{"compound": "La₂WO₆", "space_group": "P2₁2₁2₁, no. 19", "system": "Ta atom occupying a W lattice site", "method": "ML-DD-RSH-CAM", "remark": "further charges may be stable", "ε(0/−1) − Ev [eV]": 1.95}
{"compound": "ordered In₀.₅Al₀.₅N", "space_group": "P3m1, no. 156", "system": "N-on-Al antisite", "method": "ML-r²SCAN with HSE06 band edges", "remark": "further charges may be stable", "ε(0/−1) − Ev [eV]": 1.77}
{"compound": "silver aluminium oxide", "space_group": "R-3m, no. 166", "system": "O self-interstitial", "method": "ML-HSE06", "remark": "further charges may be stable", "ε(0/−1) − Ev [eV]": 2.00}
{"compound": "MgWMo2Se6", "space_group": "C2/c", "system": "Nb on W's site", "method": "ML-r²SCAN+rVV10 with HSE06 band edges", "remark": "further charges may be stable", "ε(0/−1) − Ev [eV]": 0.36}